ML estimates for real and hypothetical materials.

Ba1 O5 Sr2 Ti1 (space group P4/ncc, no. 130), at 300 K by ML-DFT (r2SCAN) → off-diagonal contribution to lattice thermal conductivity in percent 19.8
Al3 In2 Ta1 Ti2 (space group I4/m, no. 87) by ML-DFT (r2SCAN) → average sound velocity 3.47 km s⁻¹